crystal, symmetry, method, result
Sc-Mn-Al compound ScMn2Al, P4mm, ML-r2SCAN, electronic density of states N(EF) with SO coupling 0.483 per eV per atom
C8H17NSSi, P-1, ML-r²SCAN+rVV10 shifted to the HSE06 gap, estimated blueshift of the absorption onset from the bandgap 0.080 eV